Estimates, from a fitted model

For each compound: ML-estimated C_12 [GPa]; ML-estimated Debye temperature [K]; ML-estimated volume per atom [Å³/atom]
ScB6 is 28.2, 813, 9.2
CsMo is 9.2, 105, 43
Fd-3m Ru2Rh2O7 is 204, 484, 10.4
Nd0.71Ho0.29 is 24.8, 164, 33
B2Ni2MoC is 202, 590, 9.1
Fe0.05Ni0.95 is 150, 465, 11.0
InPS3.6Se0.4 is 9.3, 220, 24
Ta0.3V0.7 is 142, 296, 15.1